Estimates, from a fitted model

# ML-estimated Poisson's ratio; ML-estimated Young's modulus [GPa]; ML-estimated enthalpy of formation [eV/atom]
Ca0.04Co0.96: 0.30, 194, 0.00
La2TbNbO7: 0.27, 174, -3.61
Sr0.05Ta4Pb0.95O11: 0.40, 115, -2.91
Al19Ge12: 0.27, 93, -0.07
Hf0.1Zr2Ti0.9: 0.34, 93, -0.05
CoRuIr: 0.27, 399, 0.02
Dy1.5Ho0.5BaAl2O7: 0.25, 227, -3.65
TiGa2: 0.23, 177, -0.44
germanium carbide (GeC): 0.16, 368, 0.12
Sr3Fe2Si3O12 (Ia-3d): 0.26, 199, -2.98
Al3.3Pt0.7 (Pm-3m): 0.26, 164, -0.48
In10Co3 (P63/mmc): 0.27, 108, -0.08
SiC1.017B0.0144Ta0.0006: 0.17, 422, -0.33
Ga0.03Ca0.97MgGe: 0.18, 88, -0.60
Mg2Ce: 0.27, 47.8, -0.12
Co4As5.8Ag6.2: 0.35, 97, -0.07